Estimates, from a fitted model

Columns: ML-estimated room-temperature thermal conductivity [W m⁻¹ K⁻¹]; ML-estimated shear modulus [GPa]; ML-estimated compression modulus [GPa]; ML-estimated enthalpy of formation [eV atom⁻¹]
monoclinic Sr4B3SmO10 (Cm) = 1.41 38.4 80 -3.2
cubic CuCr0.83Sn1.17S4 (Fd-3m) = 1.30 33.5 78 -0.63
orthorhombic HBS2 (Pna21) = 8.4 14.5 21 -0.42
SrBe2Sb2 = 6.7 32.0 54 -0.46
CaMgGeS4 = 1.70 23.9 46 -1.4
Se0.95O0.05 = 1.03 8.7 14 0.00
Cd0.16Mn0.84Te = 1.81 14.6 35 -0.52
GaRhO3 = 9.9 93 230 -1.6